Machine-learning estimates, not calculations

ML-r²SCAN+rVV10 run on orthorhombic MoGe2(001) deposited on rhombohedral Tl2O(0001) (remark: this method failed a lab check: work of separation) finished: ideal work of separation = 1.1 J/m^2
ML-r²SCAN+rVV10 run on cubic PrCd(100) deposited on tetragonal TiAl3(101) finished: ideal work of separation = 2.6 J/m^2
ML-r²SCAN+rVV10 run on Fm-3m KF(100) on Amm2 KNbO3(100) finished: ideal work of separation = 0.3 J/m^2
ML-r²SCAN+rVV10 run on hexagonal YGa2(10-11) deposited on hexagonal ZrNi3(10-10) finished: ideal work of separation = 3.3 J/m^2
ML-r²SCAN+rVV10 run on monoclinic TaSe3(001) deposited on orthorhombic WTe2(001) finished: ideal work of separation = 0.3 J/m^2
ML-r²SCAN+rVV10 run on cubic HfC(100) deposited on orthorhombic GeF2(011) (remark: this method failed a lab check: work of separation) finished: ideal work of separation = 1.4 J/m^2
ML-r²SCAN+rVV10 run on trigonal TiSe2(0001) deposited on tetragonal XeF2(101) (remark: this method failed a lab check: work of separation) finished: ideal work of separation = 0.2 J/m^2
ML-r²SCAN+rVV10 run on tetragonal Ca2ZnN2(001) deposited on rhombohedral GeTe(11-20) finished: ideal work of separation = 0.6 J/m^2
ML-r²SCAN+rVV10 run on cubic PbTe(110) deposited on tetragonal ScVO4(101) finished: ideal work of separation = 0.6 J/m^2
ML-r²SCAN+rVV10 run on tetragonal Nb5Si3(110) deposited on cubic NdHg(100) finished: ideal work of separation = 3 J/m^2
ML-r²SCAN+rVV10 run on tetragonal W5Si3(110) deposited on tetragonal MoO2(101) finished: ideal work of separation = 2.9 J/m^2
ML-r²SCAN+rVV10 run on cubic ThN(100) deposited on rhombohedral Ti5Al2C3(0001) finished: ideal work of separation = 2.3 J/m^2
ML-r²SCAN+rVV10 run on orthorhombic Nb2C(100) deposited on orthorhombic TiSi(110) finished: ideal work of separation = 3.5 J/m^2
ML-r²SCAN+rVV10 run on orthorhombic CaAg(010) deposited on cubic NiAl(110) finished: ideal work of separation = 1.9 J/m^2
ML-r²SCAN+rVV10 run on hexagonal Y5Si3(10-10) deposited on orthorhombic CaCl2(100) (remark: this method failed a lab check: work of separation) finished: ideal work of separation = 0.9 J/m^2
ML-r²SCAN+rVV10 run on cubic Ti3InN(100) deposited on cubic PdAs2(100) finished: ideal work of separation = 3.1 J/m^2